Machine-learning estimates, not calculations

{"formula": "3C-SiC", "case": "S on the C site paired with a C vacancy carrying total charge -2", "xc": "surrogate r2SCAN", "hopping barrier for long-range diffusion [eV]": 4.37}